Predictions of a model fitted to DFT for materials that may not exist:

[ML-r2SCAN+rVV10 with HSE06 band edges] tetragonal CsNaTe (space group #129), N on the Te site (N_Te), at the allowed chemical potentials that minimize its formation energy (remark: further charges may be stable): E_f(q = +2, EF = E_VBM) = 1.20 eV